Formula	Space group	Functional	Theoretical maximum power conversion efficiency of a 0.5 μm thick solar cell from direct absorption [%]
NdAl3C3	P63/mmc	ML-r2SCAN shifted to the HSE06 gap	3.9